Estimates from a network trained on simulations for possibly hypothetical materials (not simulated directly)

compound  symmetry  case  method  remark  ε(1-/0) − Ev [eV]
tetragonal AgCu₂PSe₄  I4̄2m, no. 121  Ni-on-Cu substitution (NiCu)  ML-r2SCAN with HSE06 band edges  further charges may be stable  1.2
monoclinic cadmium zinc sulfide (Cd₂ZnS₃)  Cc, no. 9  S vacancy (VS)  ML-DD-RSH-CAM  further charges may be stable  3.1
orthorhombic ceria  Pnma, no. 62  Y-on-Ce substitution (YCe)  ML-HSE  further charges may be stable  0.6
monoclinic RbAsS₆  P2₁/m, no. 11  Co-on-Rb substitution (CoRb)  ML-r2SCAN+rVV10 with HSE06 band edges  further charges may be stable  1.9
tetragonal Ba₂TiSiP₄  I4̄, no. 82  Ga-on-Si substitution (GaSi)  ML-HSE  further charges may be stable  0.2
orthorhombic barium arsenide (Ba₃As₄)  Fdd2, no. 43  Si-on-As substitution (SiAs)  ML-DD-RSH-CAM  further charges may be stable  0.8
tetragonal germanium disulfide  I4₁/acd, no. 142  Ga-on-Ge substitution (GaGe)  ML-r2SCAN+rVV10 with HSE06 band edges  further charges may be stable  0.9
BiAgS2  Pnma  Dy on Ag's site  ML-r2SCAN+rVV10 with HSE06 band edges  further charges may be stable; 4f levels left out  1.8
orthorhombic MgGa₂GeN₄  Pmn2₁, no. 31  As-on-Ge substitution (AsGe)  ML-HSE  further charges may be stable  3.5
LiInSi₂O₆ clinopyroxene  -  Li vacancy (VLi)  ML-DD-RSH-CAM  further charges may be stable  2.6
orthorhombic thulium lithium selenide (TmLiSe₂)  P2₁2₁2₁, no. 19  Li vacancy (VLi)  ML-r2SCAN with HSE06 band edges  further charges may be stable; 4f levels left out  0.2
ScAl3C3  P63/mmc  Mg on Al's site  ML-HSE  further charges may be stable  0.0
rhombohedral Zn₄Se₃S  R3m, no. 160  Sb-on-Se substitution (SbSe)  ML-r2SCAN with HSE06 band edges  further charges may be stable  0.9
cubic Al₄GeS₄  F4̄3m, no. 216  native Al interstitial (Alᵢ)  ML-r2SCAN with HSE06 band edges  further charges may be stable  2.6
BaAsSe3  P21/c  Ge on As's site  ML-r2SCAN+rVV10 with HSE06 band edges  further charges may be stable  0.7
tetragonal AgGaSi₂P₄  I4̄, no. 82  native P interstitial (Pᵢ)  ML-HSE  further charges may be stable  1.1
trigonal tungsten sulfoselenide  P3̄m1, no. 164  S antisite on the W site (SW)  ML-HSE  further charges may be stable  0.8
orthorhombic aluminum scandium oxide (Al₃ScO₆)  Cmc2₁, no. 36  native O interstitial (Oᵢ)  ML-r2SCAN with HSE06 band edges  further charges may be stable  2.5
LiGa2AsSe2  I-4m2  Zn on Ga's site  ML-r2SCAN+rVV10 with HSE06 band edges  further charges may be stable  0.2
orthorhombic lithium scandium selenide (LiScSe₂)  Pna2₁, no. 33  N-on-Se substitution (NSe)  ML-r2SCAN+rVV10 with HSE06 band edges  further charges may be stable  0.5
tetragonal SrZnPF  P4/nmm, no. 129  Li-on-Sr substitution (LiSr)  ML-HSE  further charges may be stable  0.0
rhombohedral silver scandium oxide (AgScO₂)  R3̄m, no. 166  Mg-on-Sc substitution (MgSc)  ML-r2SCAN with HSE06 band edges  further charges may be stable  0.3
tetragonal indium aluminum antimonide (InAlSb₂)  P4̄m2, no. 115  Cr-on-In substitution (CrIn)  ML-HSE  further charges may be stable  0.4
GdSc3O6  P63/m  Sc on Gd's site  ML-r2SCAN with HSE06 band edges  further charges may be stable  5.1
triclinic Sb₃AsO₆  P1̄, no. 2  native O interstitial (Oᵢ)  ML-r2SCAN with HSE06 band edges  further charges may be stable  1.5
orthorhombic carbon dioxide  Pnnm, no. 58  Mg-on-C substitution (MgC)  ML-r2SCAN with HSE06 band edges  further charges may be stable  4.0
orthorhombic gallium aluminum oxide (GaAlO₃)  Pna2₁, no. 33  Cr-on-Ga substitution (CrGa)  ML-HSE  further charges may be stable  4.3
orthorhombic K₂PdTeSe  Imm2, no. 44  interstitial H atom (Hᵢ)  ML-DD-RSH-CAM  further charges may be stable  1.5
tetragonal MgSi₇P₂  I4̄m2, no. 119  P antisite on the Si site (PSi)  ML-r2SCAN with HSE06 band edges  further charges may be stable  1.3
monoclinic Tb₂MgTi₃Ru₂Se₁₂  P2₁/m, no. 11  B-on-Se substitution (BSe)  ML-HSE  further charges may be stable; 4f levels left out  0.3
BaSiF6  R-3m  Cr on Si's site  ML-DD-RSH-CAM  further charges may be stable  4.6
orthorhombic barium bismuth arsenide (Ba₃BiAs)  Cmcm, no. 63  C-on-Bi substitution (CBi)  ML-HSE  further charges may be stable  0.8